compound; space group; functional; formation energy [eV/atom]
V₂P₄Br₂₄O₃; P2₁/m; ML-r2SCAN+U+rVV10; -0.7
Nb₃ThCa₆N₁₁; Cm; ML-r2SCAN; -1.3